Machine-learning estimates, not calculations

Crystal	Functional	Work of separation [J/m^2]
Pnnm RuAs2(010) on R-3m Ba3Nb2O8(0001)	ML-r²SCAN+rVV10	0.4